# A fitted model's guesses for real and hypothetical materials (not calculations)

With ML-r²SCAN+rVV10 with HSE06 band edges, we obtain for Pm-3m YPd3(111) on P21/c BaO2H2(011) (remark: this method failed a lab check) a Schottky barrier Φn of 2.14 eV.
With ML-r²SCAN+rVV10, we obtain for Y2Cr3Te5I5 (P-3m1) a bulk modulus K of 22.7 GPa.
With ML-r2SCAN, we obtain for non-crystalline 73HfO2·19PbO·8TiO2 (remark: a learned potential made the glass) a static dielectric constant ε0 of 20.6.
Calculations on the Ca2AlNbO6(3 1 1) surface (Fm-3m) with ML-r2SCAN yield an ionisation energy of 5.58 eV.
With ML-HSE06, we obtain for Cu16Mn7TiSn8Se24S8 (P1) a predicted band-gap energy of 0.99 eV.
With ML-r²SCAN+rVV10, we obtain for amorphous B61Mo39 oxide (remark: a learned potential made the glass) a density ρ of 3.33 g/cm³.
With ML-r²SCAN+rVV10, we obtain for Rb2Si4O9 (P63/m) a bulk modulus K of 109 GPa.
With ML-r²SCAN+rVV10, we obtain for the CuTaF6(1 1 1) surface (P42/mcm) an ionisation energy of 5.37 eV.